Predictions of a model fitted to DFT for known or invented materials (not simulated directly)

NbIrB3 (Cmcm), (131) surface; an ML model of the study of adsorption in HSE06+D4 (starting from r2SCAN+rVV10's structures); adsorption energy of S by HSE06+D4: -1.9 eV